README: all listed values are machine-learned estimates of what the stated method would give and should not be cited as calculations or measurements. Some random noise has been added.

The ML-estimated HSE06 value of the trapping energy (energy released when the neutral cluster binds one more neutral interstitial) for a single CV defect in Ge after capturing interstitial Nb is about 4.3 eV.
With ML-estimated HSE06, the pair binding energy (energy of the isolated neutral defects minus that of the neutral pair) for a defect pair in Ge (Fd-3m) with Nb on the Ge sublattice next to Li on the Ge sublattice is 2.5 eV.
Estimated relaxed work of separation (impurity left on the energetically preferred surface) for a layer of Sb(0001) on a substrate of ruthenium diboride-type RuB2(110) with F at an areal density of 2.3 nm^-2 sandwiched between them (remark: this method has passed no lab check, and failed one on pairs that react) (ML-estimated r2SCAN+rVV10): about 0.8 J/m2.
The relaxed separation work for the Ru(0001)/RuO2(101) (rutile structure) boundary decorated with an amount of Cl equivalent to 0.53 ML (remark: not checked against measurements), according to ML-estimated r2SCAN, is 0.0 J/m2.
In this work, the defect-pair binding energy (all species neutral, positive for attraction) for one Ta atom in an interstitial position with one Mn atom in place of a host Si atom as its nearest neighbour in Si (Fd-3m) at the ML-estimated HSE06 level is 2.4 eV.
Within ML-estimated HSE06, the neutral-pair binding energy (positive when the pair is more stable than its separate neutral parts) for a single Au atom replacing Ga paired with one Pd atom in an interstitial position at nearest-neighbour distance in β-Ga2O3 comes to 3.5 eV.
In this work, the dopant segregation energy for Al at an interstitial site at the Ge(001) face beneath a layer of Y3Si5 (remark: an idealized interface) at the ML-estimated r2SCAN level is -2.9 eV.
System: an interface holding 10.3 Mg atoms per square nanometre between Rh(001) and B-ended aluminium diboride-type NbB2(0001) (remark: this method has passed no lab check, and failed one on pairs that react); functional: ML-estimated r2SCAN+rVV10; separation energy per unit area (after relaxation, impurity kept on the side that minimizes the energy): about 3.6 J/m2.
For orthorhombic Si2N2O containing an extra Li atom between lattice sites and the Al_i defect as nearest neighbours, ML-estimated HSE06 gives the binding energy (energy released when two neutral defects form a neutral pair) as about 1.7 eV.
With ML-estimated r2SCAN+rVV10, the relaxed film-substrate work of separation for the NiAl(110)-on-LaScO3(100) (orthorhombic perovskite structure) interface carrying 1/3 ML of N (remark: this method failed a lab check: a work of adhesion's change between two substrates) is 2.10 J/m2.
Based on ML-estimated r2SCAN, the dopant segregation energy (best interface site relative to the semiconductor interior, negative if the interface is preferred) for amorphous Ta0.9Nb0.1O2.5 on Si(001) with substitutional In on the Si site at the interface (remark: an idealized interface; a learned potential made the glass) is estimated at about -0.38 eV.
This section concerns the Ag(111)/α-cristobalite-type SiO2(111) boundary decorated with 1.4e15 Ti atoms per square centimetre (remark: this method failed a lab check: a work of adhesion's change between two substrates), whose film-substrate work of separation (including relaxation, with the impurity remaining on the surface where it is more stable) in ML-estimated r2SCAN+rVV10 is about 2.66 J/m².
The predicted interfacial segregation energy for an interstitial W atom at the interface that Si(001) forms with alpha-FeSi2 (remark: an idealized interface), using ML-estimated r2SCAN, is -2.61 eV.
Estimated segregation energy (best interface site versus semiconductor bulk, negative values favour pile-up) for P substituting for Si at the interface between PtGe and Si(001) (remark: an idealized interface) (ML-estimated r2SCAN): -1.02 eV.
The table lists the ML-estimated r2SCAN+rVV10 work of separation (relaxed, with the impurity staying on whichever surface gives the lower energy) for TiO2-ended cubic perovskite-type SrTiO3(001) coated with Co(0001), with 13.2 atoms/nm² of N at the boundary (remark: this method failed a lab check: a work of adhesion's change between two substrates) as about 0.4 J/m².
